Machine-learning estimates for materials that may not exist (not simulated directly)

MnTi on amorphous SiO2; ML-r²SCAN (remark: a learned potential made the glass; this method failed a lab check); effective metal work function: 3.7 eV
Pt3Zr on amorphous SiO2; ML-r²SCAN (remark: a learned potential made the glass; this method failed a lab check); effective metal work function: 4.5 eV